Estimated by a model fitted to DFT

Compound, Theory, Remark, Ideal work of separation [J/m2]
CaPdF₆(01-12) (R-3) covered by BeSe(110) (F-43m), surrogate r2SCAN+rVV10, -, 0.83
Fm-3m La(111) on Pm-3m PaIr3(111), surrogate r2SCAN+rVV10, -, 3.41
InGaP₂(100) (P-4m2) [zincblende (110)] covered by BaZrN₂(001) (P4/nmm), surrogate r2SCAN+rVV10, -, 0.65
Ca₄Sb₂O(001) (I4/mmm) covered by NaCl(110) (Fm-3m), surrogate r2SCAN+rVV10, -, 0.39
TaN(100) (Fm-3m) covered by NbIr(101) (P4/mmm), surrogate r2SCAN+rVV10, -, 3.45
CoGa₃(001) (P4₂/mnm) covered by Co₂Al₉(001) (P2₁/c), surrogate r2SCAN+rVV10, -, 3.28
P6/mmm YSi2(10-10) on I4/mmm HfH2(101), surrogate r2SCAN+rVV10, -, 2.11
GaSb(100) (F-43m) covered by BaAg₂(121) (Imma), surrogate r2SCAN+rVV10, this method failed a lab check: work of separation, 1.25
HfO₂(101) (P4₂/nmc) covered by La(0001) (P6₃/mmc), surrogate r2SCAN+rVV10, this method failed a lab check: work of separation, 1.76
P6/mmm BaAg5(10-10) on I4/mmm Ba2PbO4(001), surrogate r2SCAN+rVV10, this method failed a lab check: work of separation, 1.09
VNi₃(101) (I4/mmm) covered by As(0001) (R-3m), surrogate r2SCAN+rVV10, -, 3.06
YP(100) (Fm-3m) covered by ScPt₃(110) (Pm-3m), surrogate r2SCAN+rVV10, -, 2.75
Co₂MnAl(100) (Fm-3m) covered by FePt(100) (P4/mmm), surrogate r2SCAN+rVV10, -, 5.22
ScAl₃N₄(010) (Cm) [wurtzite (11-20)] covered by PtCoO₂(0001) (R-3m), surrogate r2SCAN+rVV10, this method failed a lab check: work of separation, 4
BiTaO₄(110) (Pnna) covered by SiO₂(01-11) (P3₂21), surrogate r2SCAN+rVV10, -, 1.84
Ca₃SiO(001) (Pnma) covered by Nb₃B₂(100) (P4/mbm), surrogate r2SCAN+rVV10, this method failed a lab check: work of separation, 1.52